Surrogate-model predictions (not simulated directly):

monoclinic Sr₂Ga₃Si₄ (space group No. 11), (101)-oriented surface
functional: ML-r²SCAN
surface energy: 0.72 J/m2

trigonal Sc₃Cu₃Ag₄Pd₈ (space group No. 156), (112̄1)-oriented surface
functional: ML-r²SCAN
surface energy: 1.44 J/m2

tetragonal HfNb₃ (space group No. 123), (110)-oriented surface
functional: ML-r²SCAN
surface energy: 2.03 J/m2

rhombohedral YH₂Cl (space group No. 166), (0001)-oriented surface
functional: ML-r2SCAN+rVV10
surface energy: 0.15 J/m2

rhombohedral TaGeFeAl₃ (space group No. 166), (0001)-oriented surface
functional: ML-r²SCAN
surface energy: 1.38 J/m2

ScTi2ZnN (space group P4/mmm), (110) surface
functional: ML-r2SCAN+rVV10
surface energy: 2.32 J/m2

monoclinic SrPt₂As₂ (space group No. 14), (101)-oriented surface
functional: ML-r2SCAN+rVV10
surface energy: 0.94 J/m2

orthorhombic Li₆O₂S (space group No. 62), (101)-oriented surface
functional: ML-r²SCAN
surface energy: 0.66 J/m2

trigonal Ru₃₄SiO₂ (space group No. 164), (101̄3)-oriented surface
functional: ML-r²SCAN
surface energy: 2.62 J/m2

tetragonal Zn₂HfO₄ (space group No. 91), (001)-oriented surface
functional: ML-r²SCAN
surface energy: 1.15 J/m2

orthorhombic TiNb₅SnTe (space group No. 69), (111)-oriented surface
functional: ML-r2SCAN+rVV10
surface energy: 1.88 J/m2

cubic Ba₄NiIr₁₂ (space group No. 229), (310)-oriented surface
functional: ML-r²SCAN
surface energy: 0.93 J/m2